Surrogate-model predictions

Calculations on a film of Pmmn RuB2(001) on P63/mmc Co(10-11) with ML-estimated r2SCAN+rVV10 yield a work of separation of 3.48 J/m².
Calculations on a film of P63/mmc Mg(0001) on Pm-3m LaB6(111) with ML-estimated r2SCAN+rVV10 yield a work of separation of 1.13 J/m².
Calculations on a CuZn(110) coating on Ta2Si(101) with ML-estimated r2SCAN+rVV10 (remark: this method has passed no lab check, and failed one on pairs that react) yield a work of separation of 3.54 J/m².
With ML-estimated r2SCAN+rVV10, we obtain for Ti(0001) on MgF2(101) (rutile structure) (remark: this method failed a lab check: a work of adhesion's change between two substrates) a work of separation of 1.16 J/m².
Calculations on a Pt(001) coating on BeAl2O4(100) with ML-estimated r2SCAN+rVV10 (remark: this method failed a lab check: a work of adhesion's change between two substrates) yield a work of separation of 1.85 J/m².
With ML-estimated r2SCAN+rVV10, we obtain for a film of P-3m1 Ti2O(0001) on P4/mmm TaRu(101) a work of separation of 4.8 J/m².
Calculations on a film of P21/m ZrTe3(001) on Pnma SrHfO3(001) with ML-estimated r2SCAN+rVV10 (remark: this method failed a lab check: work of separation) yield a work of separation of 0.45 J/m².
With ML-estimated r2SCAN+rVV10, we obtain for a film of Pm-3m LaAlO3(110) on F-43m AlP(110) a work of separation of 2.15 J/m².
With ML-estimated r2SCAN+rVV10, we obtain for a Ni(001) coating on Cu2O(111) (remark: this method failed a lab check: a work of adhesion's change between two substrates) a work of separation of 2.59 J/m².
With ML-estimated r2SCAN+rVV10, we obtain for a film of R-3c CaCO3(21-34) on Fddd RuAl2(001) a work of separation of 0.71 J/m².
With ML-estimated r2SCAN+rVV10, we obtain for a film of R-3c Cr2O3(0001) on R-3c InF3(0001) a work of separation of 1.33 J/m².
Calculations on a film of P-3m1 Ta2C(10-10) on Pbcn CaNb2O6(100) with ML-estimated r2SCAN+rVV10 (remark: this method failed a lab check: work of separation) yield a work of separation of 1.98 J/m².
With ML-estimated r2SCAN+rVV10, we obtain for Fm-3m LaTe(100) on P4mm PbTiO3(100) (remark: this method failed a lab check: work of separation) a work of separation of 1.36 J/m².
Calculations on I4/mmm Sr4As2O(001) on Ama2 Sr2SnS4(010) with ML-estimated r2SCAN+rVV10 yield a work of separation of 0.86 J/m².
With ML-estimated r2SCAN+rVV10, we obtain for a film of Cmce CoGe2(201) on I41/a SrMoO4(001) (remark: this method failed a lab check: work of separation) a work of separation of 0.5 J/m².
With ML-estimated r2SCAN+rVV10, we obtain for a film of Pnma SrRuO3(010) on Fd-3m SrPd2(100) a work of separation of 2.68 J/m².